Machine-learning estimates for materials that may not exist.

AgMg2GaSe4 (I-42m), N(Se), under the most favorable growth conditions for the defect; ML-r²SCAN with HSE06 band edges (remark: further charges may be stable); energy of formation for net charge +2 with the electron chemical potential at the VBM: 3.67 eV
GeC (P6_3mc), C(i), under the most favorable growth conditions for the defect; ML-r²SCAN with HSE06 band edges (remark: further charges may be stable); energy of formation for net charge +2 with the electron chemical potential at the VBM: 4.60 eV
HgCd2S2Se (Cmc21), Hg vacancy, in the growth that favours it most; ML-r²SCAN+rVV10 with HSE06 band edges (remark: further charges may be stable); energy of formation for net charge +2 with the electron chemical potential at the VBM: 1.18 eV
BaLaAuSeS2 (Cmcm), Hf on La's site, in the growth that favours it most; ML-r²SCAN+rVV10 with HSE06 band edges (remark: further charges may be stable); energy of formation for net charge +2 with the electron chemical potential at the VBM: 0.49 eV